compound & space group & case & theory & remark & result \\
\hline
Mg$_3$La–4H-SiC (0001) interface & - & - & ML-r2SCAN with HSE06 band edges & this method failed a lab check & n-SBH 1.09 eV \\
Eu$_5$Re$_2$O$_{12}$ & C2/m, #12 & Re and Eu on each other's sites, charge: 0 & ML-r²SCAN & - & close anti-site pair energy 4.29 eV \\